{"compound": "ThAu2AgCl8", "space_group": "P-1", "method": "ML-r²SCAN+rVV10 shifted to the HSE06 gap", "index of refraction at 589 nm": 1.95}